CoAu2Zn in P4/mmm / ML-r²SCAN / imaginary part of the interband dielectric function at 0.5 eV 63
LaRuRhH2 in C2/c / ML-r²SCAN / imaginary part of the interband dielectric function at 0.5 eV 42.1